Estimates from a network trained on simulations for known or invented materials (not simulated directly)

Crystal  Space group  System  Theory  Result
Os2NiMnO6  P21/c  at 300 K  ML-r2SCAN+U  frequency at 90% cumulative lattice thermal conductivity 161 1/cm
tetragonal Ge8 Pt1  I4/mmm, tetragonal  -  ML-r2SCAN  density of states at the Fermi energy including spin-orbit interaction 0.251 per eV per atom
cubic Al1 Ca1 In1 Mg1  F-43m, cubic  -  ML-r2SCAN  Re(ε) at 633 nm -16.3
trigonal Cu9 Fe3 Mn8 O27 Sb4  P321, trigonal  -  ML-r2SCAN+U  J_s 0.032 T
BaAl7Te16AsBr2O50  R3  -  ML-r2SCAN  rate of change of the band gap with pressure 33 meV/GPa
Cu2CdGeTe4(110) [I-42m] on top of BaHfN2(001) [P4/nmm]  -  -  ML-r2SCAN+rVV10  dipole potential step across the interface 2.56 eV
monoclinic Ba1 F5 Ga1  C2/c, monoclinic  -  ML-r2SCAN  maximum ω_LO(Γ) 622 1/cm
monoclinic Ca1 F6 Ni1  P2_1, monoclinic  -  ML-r2SCAN+U  maximum ω_LO(Γ) 716 1/cm